# Values estimated by a neural network for possibly hypothetical materials

* interface of NaTa<sub>x</sub>Nb<sub>1−x</sub>O<sub>3</sub> (x = 0.5) with AgTaO<sub>3</sub> on PrScO<sub>3</sub>(001): an ML model of a dielectric-dependent hybrid + spin-orbit coupling (remark: this method failed a lab check) electron barrier from the first layer into the second 0.3 eV
* interface of BiInO<sub>3</sub> with LaLuO<sub>3</sub> on BaTiO<sub>3</sub>(001): an ML model of a dielectric-dependent hybrid + spin-orbit coupling (remark: this method failed a lab check) electron barrier from the first layer into the second 2.7 eV
* KTa0.75Nb0.25O3/BaSnO3 on LaAl0.75In0.25O3(001): an ML model of a dielectric-dependent hybrid + spin-orbit coupling (remark: this method failed a lab check) electron barrier from the first layer into the second 0.0 eV
* interface of AgNbO<sub>3</sub> with PbTiO<sub>3</sub> on Sr<sub>0.5</sub>Pb<sub>0.5</sub>ZrO<sub>3</sub>(001): an ML model of a dielectric-dependent hybrid + spin-orbit coupling (remark: this method failed a lab check) electron barrier from the first layer into the second 0.4 eV
* interface of β-(Al<sub>x</sub>Ga<sub>1−x</sub>)<sub>2</sub>O<sub>3</sub> (x = 0.125) with β-Al<sub>1.25</sub>In<sub>0.25</sub>Ga<sub>0.5</sub>O<sub>3</sub> on β-Al<sub>1.5</sub>Ga<sub>0.5</sub>O<sub>3</sub>(−201): an ML model of a dielectric-dependent hybrid + spin-orbit coupling (remark: this method failed a lab check) electron barrier from the first layer into the second 0.6 eV
* SrZr0.25Hf0.75O3/KTaO3 on SrTiO3(001): an ML model of a dielectric-dependent hybrid + spin-orbit coupling (remark: this method failed a lab check) electron barrier from the first layer into the second -2.3 eV
* interface of NaTaO<sub>3</sub> with Ba<sub>x</sub>Sr<sub>1−x</sub>TiO<sub>3</sub> (x = 0.5) on SrTiO<sub>3</sub>(001): an ML model of a dielectric-dependent hybrid + spin-orbit coupling (remark: this method failed a lab check) electron barrier from the first layer into the second -0.5 eV
* PbHfO3/Sr0.5Pb0.5TiO3 on SrTiO3(001): an ML model of a dielectric-dependent hybrid + spin-orbit coupling (remark: this method failed a lab check) electron barrier from the first layer into the second -0.4 eV
* interface of NaNbO<sub>3</sub> with Ba<sub>0.5</sub>Pb<sub>0.5</sub>Hf<sub>0.25</sub>Ti<sub>0.75</sub>O<sub>3</sub> on NaTa<sub>0.75</sub>Nb<sub>0.25</sub>O<sub>3</sub>(001): an ML model of a dielectric-dependent hybrid + spin-orbit coupling (remark: this method failed a lab check) electron barrier from the first layer into the second 0.1 eV
* SrSn0.75Ti0.25O3/BaHf0.75Sn0.25O3 on Ba0.5Ca0.5Zr0.75Ti0.25O3(001): an ML model of a dielectric-dependent hybrid + spin-orbit coupling (remark: this method failed a lab check) electron barrier from the first layer into the second 1.1 eV
* interface of SrTi<sub>x</sub>Ge<sub>1−x</sub>O<sub>3</sub> (x = 0.25) with KTaO<sub>3</sub> on SrTiO<sub>3</sub>(001): an ML model of a dielectric-dependent hybrid + spin-orbit coupling (remark: this method failed a lab check) electron barrier from the first layer into the second -0.6 eV
* interface of KTaO<sub>3</sub> with SrSnO<sub>3</sub> on K<sub>0.5</sub>Na<sub>0.5</sub>TaO<sub>3</sub>(001): an ML model of a dielectric-dependent hybrid + spin-orbit coupling (remark: this method failed a lab check) electron barrier from the first layer into the second 0.4 eV